MgGd2GeO6 (space group P2_1/m, monoclinic)
functional: ML-HSE
estimated band gap: 5.27 eV

a-ZrO2–Au3Lu interface
functional: ML-r²SCAN
remark: a learned potential made the glass; this method failed a lab check
effective work function: 3.98 eV

ScRh3 on 3C-SiC(001)
functional: ML-r2SCAN with HSE06 band edges
remark: this method failed a lab check
electron barrier: 0.56 eV

GaKAs4 (space group Pnma, orthorhombic)
functional: ML-r²SCAN
mean linear thermal expansion at 300 K: 14.5 ppm/K